SrAgF6 (space group P-1) was studied in ML-r2SCAN and HSE06, where its low-frequency dielectric constant equals 11. Within ML-r2SCAN meta-GGA, Os3CoAl4Nb3Ti2 (space group C2/m) is found to have a bulk elastic modulus of 202 GPa. The cesium self-interstitial in VPbCsO4 (space group P21/m) was studied in ML-r2SCAN with HSE06 band edges (remark: further charges may be stable), where its (+1/0) level relative to the valence band maximum equals 3.4 eV. Within an ML model of a dielectric-dependent hybrid+SOC, PbTiO3/La0.5Y0.5Al0.25Sc0.75O3 on LaAl0.75Sc0.25O3(001) (remark: this method failed a lab check) is found to have a VBO (PbTiO3 relative to La0.5Y0.5Al0.25Sc0.75O3) of 1.2 eV. Thallium on the sulfur site in Re3Tl2S6 (space group C2/c) was studied in ML-DD-RSH-CAM (remark: further charges may be stable), where its (0/-1) level relative to the valence band maximum equals 1.2 eV. V on Sb's site in VIn15Sb8P8 (space group P31m) was studied in ML-HSE06 hybrid DFT (remark: further charges may be stable), where its (+1/0) level relative to the valence band maximum equals 0.0 eV. Interstitial F in MgZn2NF3 (space group P4/mmm) was studied in ML-r2SCAN with HSE06 band edges (remark: further charges may be stable), where its (+1/0) level relative to the valence band maximum equals 0.5 eV. Within ML-HSEsol, TlAs3O6 (space group P21) is found to have a formation energy of -1.2 eV/atom.